Estimated by a model fitted to DFT

cubic BN, complex formed by a substitutional Sn impurity at the B site and a substitutional Ga impurity at the B site (Sn_B–Ga_B) / estimated HSE06 / binding energy (Ga_B⁰ + Sn_B⁰ ⇌ (Ga_B–Sn_B)⁰, positive = bound) 0.21 eV
HfZrO4 (Pc, no. 7), complex formed by a substitutional Zn impurity at the Hf site and a substitutional Ti impurity at the Hf site (Zn_Hf–Ti_Hf), modeled as an ordered alloy / ML-HSE06 / binding energy (Fermi level at the host's own trapped hole's level, positive = bound) 0.21 eV
beta-Ga2O3 (C2/m), S on O's site next to interstitial Cl / ML-estimated HSE06 / binding energy (S_O⁰ + Cl_i⁺¹ ⇌ (S_O–Cl_i)⁺¹, positive = bound) 0.29 eV
HfO2 (Pca21), Sn on Hf's site next to Ta on Hf's site / ML-HSE06 (remark: shallow levels aren't counted) / (+1/-1) level's depth below the conduction band minimum 1.61 eV
4H-SiC (P63mc, no. 186), complex formed by the C vacancy and a substitutional Te impurity at the C site (V_C–Te_C) / surrogate HSE06 / binding energy (Te_C⁰ + V_C⁰ ⇌ (Te_C–V_C)⁰, positive = bound) 3.15 eV
rutile SnO2, N diffusing interstitially, q = -1 / ML-predicted r2SCAN / migration barrier 1.52 eV
diamond cubic Si (Fd-3m), interstitial F next to interstitial Li / surrogate HSE06 / binding energy (neutral defects, positive = bound) 1.57 eV
low quartz (SiO2), complex formed by the O vacancy and a substitutional Cd impurity at the Si site (V_O–Cd_Si) / surrogate HSE06 / binding energy (Cd_Si⁰ + V_O⁺² ⇌ (Cd_Si–V_O)⁺², positive = bound) 2.92 eV
ZnSe, Sn diffusing interstitially, q = 0 / ML-predicted r2SCAN / migration barrier 0.72 eV
Si2N2O (Cmc21), B on Si's site next to Se on N's site / surrogate HSE06 / binding energy (B_Si⁻¹ + Se_N⁺¹ ⇌ (B_Si–Se_N)⁰, positive = bound) 1.84 eV
ZnO, Ti diffusing interstitially, q = +1 / ML-HSE06 / migration barrier 1.08 eV
zincblende BAs, Zr diffusing interstitially, q = +1 / estimated HSE06 / migration barrier 3.05 eV
alpha-Al2O3, complex formed by the Na interstitial and a substitutional Y impurity at the Al site (Na_i–Y_Al) / ML-predicted HSE06 / binding energy (Fermi energy at the conduction band edge, positive = bound) 0.94 eV
wurtzite AlN (P63mc), Be on Al's site next to interstitial vanadium (V, which isn't a vacancy) / estimated HSE06 (remark: shallow levels aren't counted) / (+1/0) level relative to the valence band maximum 3.38 eV
GaN, complex formed by a substitutional Sb impurity at the Ga site and a substitutional Mn impurity at the Ga site (Sb_Ga–Mn_Ga) / estimated HSE06 / binding energy (Mn_Ga⁰ + Sb_Ga⁺² ⇌ (Mn_Ga–Sb_Ga)⁺², positive = bound) 0.18 eV
GaAs, complex formed by a substitutional Zn impurity at the Ga site and a substitutional P impurity at the As site (Zn_Ga–P_As) / ML-predicted HSE06 / binding energy (neutral defects, positive = bound) 0.06 eV
monoclinic ZrO2 (P21/c, no. 14), complex formed by a substitutional W impurity at the Zr site and a substitutional S impurity at the O site (W_Zr–S_O) / ML-HSE06 / binding energy (Fermi energy at mid-gap, positive = bound) 0.42 eV
rutile TiO2, complex formed by the vanadium interstitial and a substitutional Zr impurity at the Ti site / ML-predicted HSE06 / binding energy (Zr_Ti⁰ + vanadium_i⁺³ ⇌ (Zr_Ti–vanadium_i)⁺³, positive = bound) 0.09 eV
bixbyite In2O3 (Ia-3, no. 206), complex formed by the Mn interstitial and a substitutional F impurity at the O site (Mn_i–F_O) / ML-predicted HSE06 / binding energy (F_O⁺¹ + Mn_i⁺¹ ⇌ (F_O–Mn_i)⁺², positive = bound) -0.3 eV
orthorhombic YF3, Au diffusing interstitially, q = +3 / ML-r2SCAN / migration barrier 2.07 eV